Estimated by a model fitted to DFT

ML-r2SCAN+rVV10 gives F-43m ZnTe(110) on P63/m Si3N4(11-20) an ideal work of separation (W_sep) of 1.36 J m⁻².
ML-r2SCAN+rVV10 predicts that R-3m Ba2NF(10-14) on I4/mmm Th2N2Te(102) has an ideal work of separation (W_sep) of 1.23 J m⁻².
ML-r2SCAN+rVV10 predicts that trigonal BaMg2Bi2(10-11)/monoclinic As2Te3(001) has an ideal work of separation (W_sep) of 0.49 J m⁻².
ML-r2SCAN+rVV10 predicts that tetragonal TaP(101)/cubic Laves phase NdMg2(110) has an ideal work of separation (W_sep) of 2.85 J m⁻².
ML-r2SCAN+rVV10 predicts that hexagonal MoTe2(0001)/rhombohedral NiCl2(0001) has an ideal work of separation (W_sep) of 0.28 J m⁻².
ML-r2SCAN+rVV10 predicts that B-terminated MgB2(0001) (aluminium diboride structure) covered by Au(001) (remark: this method has passed no lab check, and failed one on pairs that react) has a separation work of 2.88 J m⁻².
ML-r2SCAN+rVV10 predicts that CrSi2-type NbGe2(0001)/tetragonal TiAl(101) has an ideal work of separation (W_sep) of 3.92 J m⁻².
ML-r2SCAN+rVV10 gives R-3m B(10-11) on R3m MoS2(0001) an ideal work of separation (W_sep) of 1.23 J m⁻².
ML-r2SCAN+rVV10 gives orthorhombic AlGaN2(010) [wurtzite (10-10)]/tetragonal CsN3(110) an ideal work of separation (W_sep) of 0.21 J m⁻².
ML-r2SCAN+rVV10 gives trigonal Ti2O(10-10)/rhombohedral AlF3(01-12) (remark: this method failed a lab check: work of separation) an ideal work of separation (W_sep) of 1.42 J m⁻².
ML-r2SCAN+rVV10 predicts that tetragonal InGaSb2(100) [zincblende (110)]/ReO3-type ScF3(110) has an ideal work of separation (W_sep) of 0.41 J m⁻².
ML-r2SCAN+rVV10 gives cubic CaTe(100)/orthorhombic CsCuO(100) an ideal work of separation (W_sep) of 0.58 J m⁻².